Machine-learning estimates, not calculations

ML-HSE06 run on 4H-SiC, one O atom in an interstitial position immediately neighbouring the Lu-on-C substitution (remark: shallow levels aren't counted) finished: thermodynamic charge transition level (+2/+1) from the valence band = 0.78 eV
ML-HSE06 run on HfSiO4 in I41/amd, nearest-neighbour configuration of Br substituting for O and an empty O lattice site (remark: shallow levels aren't counted) finished: thermodynamic charge transition level (-1/-2) from the valence band = 6.3 eV
surrogate HSE06 run on β-Ga2O3 in C2/m, Re occupying one Ga site directly beside substitutional Y on the Ga site (remark: shallow levels aren't counted) finished: transition level above valence band (+3/+2) = 1.44 eV
surrogate HSE06 run on HfO2 in Pca21, Cu at a site normally held by Hf in the first coordination shell of Sn on the Hf sublattice (remark: shallow levels aren't counted) finished: 0/-1 charge-state transition energy above the VBM = 1.01 eV
ML-estimated HSE06 run on rhombohedral LaAlO3, Hf_Al-Mn_La complex (remark: shallow levels aren't counted) finished: 0/-1 thermodynamic level (from VBM) = 4.61 eV
ML-estimated HSE06 run on wurtzite GaN, 1NN complex of a single Cu interstitial with Ag on the Ga sublattice (remark: shallow levels aren't counted) finished: 0/-1 level, VBM-referenced = 1.7 eV
surrogate HSE06 run on α-Al2O3, one Lu atom in place of a host Al atom adjacent to substitutional Mg on the Al site (remark: shallow levels aren't counted) finished: transition level above valence band (+2/+1) = 0.06 eV
ML-HSE06 run on alpha-quartz SiO2 in P3221, nearest-neighbor pair of a potassium interstitial and a missing oxygen atom (remark: shallow levels aren't counted) finished: transition level for +3/+1 relative to the VBM = 1.79 eV
ML-estimated HSE06 run on zinc-blende InP, arsenic replacing an indium atom paired with titanium on the indium site (remark: shallow levels aren't counted) finished: energy of the +2/+1 transition above the valence band top = 0.53 eV
ML-estimated HSE06 run on wurtzite ZnO, As on O's site next to Ga on O's site (remark: shallow levels aren't counted) finished: thermodynamic charge transition level (+1/0) from the valence band = 1.56 eV
ML-estimated HSE06 run on h-BN, F at an interstitial site adjacent to B occupying one N site (remark: shallow levels aren't counted) finished: (+3/+2) level measured from the valence band maximum = 0.16 eV
ML-estimated HSE06 run on HfZrO4 in Pc, Lu on the Hf sublattice as a nearest neighbour of a single Y atom replacing Zr, an ordered alloy (remark: shallow levels aren't counted) finished: ε(0/-2) above the valence band maximum = 1.02 eV